Estimated by a model fitted to DFT

According to surrogate HSE06, Zr migration by the vacancy mechanism in GaN (space group P63mc) (wurtzite, on Ga's site, paired with a vacancy of Ga, charge -2) has a migration barrier of 2.44 eV.

At the ML-predicted r2SCAN level, S interstitial with charge 0 in YOF (space group R-3m) (rhombohedral) shows a long-range migration barrier of 1.12 eV.

According to estimated r2SCAN, the interstitial Mn atom carrying total charge +1 in Si2N2O (orthorhombic) has a long-range migration barrier of 0.36 eV.

At the ML-r2SCAN level, vacancy-mediated Y diffusion in BAs (space group F-43m) (zinc-blende, on B's site, paired with a vacancy of B, charge -1) shows a migration enthalpy of 3.81 eV.

At the estimated r2SCAN level, Pd migration by the vacancy mechanism in TaC (space group Fm-3m) (rock-salt, on C's site, paired with a vacancy of C) shows a migration enthalpy of 4.09 eV.

According to surrogate r2SCAN, vacancy-assisted Br on O sites (with V_O) carrying total charge +1 in Al2O3 (θ-phase) has a migration barrier of 4.32 eV.

At the ML-predicted HSE06 level, Ga migration by the interstitial mechanism in Si3N4 (space group P63/m) (β-phase, charge +3) shows a migration barrier of 0.12 eV.

At the surrogate r2SCAN level, vacancy-mediated vanadium diffusion on the Si sublattice in 3C-silicon carbide (q=-2) shows a migration barrier of 3.84 eV.

At the ML-predicted HSE06 level, migration of interstitial Te in GeO2 (space group P3121) (α-quartz, charge +2) shows a rate-limiting migration barrier of 0.84 eV.

According to estimated r2SCAN, Se on O moving with a neighbouring V_O in the 0 charge state in TiO2 (space group P42/mnm) (rutile) has an energy barrier for diffusion (excluding formation) of 2.56 eV.

According to ML-r2SCAN, the -1 state of I on interstitial sites in rhombohedral LiTaO3 has an activation energy for migration of 1.1 eV.

At the ML-estimated HSE06 level, La atom at an interstitial site in the +3 charge state in zinc-blende AlAs shows a migration enthalpy of 1.54 eV.